Properties predicted by machine learning

When Se vacancy in BaRaSe2 (P4/nmm) is calculated with ML-DD-RSH-CAM (remark: further charges may be stable), the (0/+) charge transition level above the VBM is 3.2 eV.

When As on Ge's site in CdGeAs2 (I-42d) is calculated with ML-hybrid DFT (HSE06) (remark: further charges may be stable), the (0/+) charge transition level above the VBM is 0.5 eV.